compound; symmetry; system; theory; remark; result
LaInCO; P-3m1; -; ML-r2SCAN+rVV10; -; crystal binding energy relative to isolated atoms 5.78 eV atom⁻¹
Al6Ba4O13; R32; -; ML-r2SCAN+SOC; -; spin-splitting parameter α of the valence band 0.0826 eV Å
BiHfSr; P4/nmm; -; ML-r2SCAN+rVV10; -; reflectivity for light of wavelength 633 nm 37.3 %
LaH3; Fm-3m; -; ML-r²SCAN; -; bulk modulus 82 GPa
SnPTe3; Pc; -; ML-r2SCAN+rVV10; -; calculated density 5.44 g/cm³
Ga2Ru3Pt; Amm2; -; ML-r²SCAN; -; lowest plasmon frequency 20.3 eV
YbCs2Ge2F8; P-1; -; ML-r2SCAN shifted to the HSE06 gap; -; predicted onset–gap separation (E_onset − E_gap) 0.101 eV
MnTiCu2; P4/mmm; -; ML-r²SCAN; -; ρλ along the most favorable axis 11.6 ×10⁻¹⁶ Ω m²
Rh6Ir3Zn7Sc3Y; Cmc21; -; ML-r²SCAN; -; reflectivity for light of wavelength 450 nm 51.4 %
TiZr3Ba4O12; I4mm; -; ML-r²SCAN; -; combined IR intensity of all vibrational modes 30362 km/mol
HfSr8Ge7O24; I4mm; neutral missing Hf atom, Hf-rich limit; ML-r²SCAN; -; net moment change 1.11 μB
FeNO4; Imma; -; ML-r2SCAN+U; -; highest Γ-point LO phonon wavenumber 1516 cm-1
Ca28La2Yb6Pt3; R-3m; -; ML-r²SCAN; probably metallic, and in good metals electrons carry most of the heat; amorphous limit of the lattice thermal conductivity 0.328 W/(m K)
Ni3Ru4Rh2; C2/m; -; ML-r²SCAN; -; speed of sound (transverse waves) 3.49 km/s
CaBaCl4F16; I-4; -; ML-r²SCAN; -; vibrational contribution to the free energy at 200 K 27.2 meV per atom
Fe6In2Ta3P4; P3m1; -; ML-r²SCAN; -; reflectivity for light of wavelength 633 nm 51.0 %
W2NiYO8; P-1; -; ML-r²SCAN; -; paramagnetic Curie–Weiss temperature -36 K
UCdSr2Te6; P21/c; -; ML-r2SCAN shifted to the HSE06 gap+SOC; -; predicted onset–gap separation (E_onset − E_gap) 0.128 eV
NpRbB2O6; Pmn21; -; ML-r²SCAN; -; electron mass parallel to the c-axis 5.7 m_0
Si16H30N2O4; C2; -; ML-r2SCAN+rVV10; -; C44 6.2 GPa
interface of In0.25Ga0.75As0.25P0.75 with InAlAs (31.25% In) on a (001) GaSb substrate; -; -; ML-HSE06+SOC; -; predicted E_g(In0.3125Al0.6875As) 1.19 eV
Al6Fe3MoSi2; C222; -; ML-r²SCAN; -; volume per atom 13.2 Å³/atom
YO2H2I; P21/m; -; ML-r²SCAN; -; energy separation ΔE to the next valence band 0.312 eV
LuPO4; Cmcm; -; ML-r2SCAN+U; -; calculated density 5.79 g/cm³